* SrSi$_{7}$N$_{10}$ (Pc, no. 7), N on the Si site ($\mathrm{N_{Si}}$): ML-DD-RSH-CAM (remark: further charges may be stable) E(0/-) - E$_{VBM}$ 3.1 eV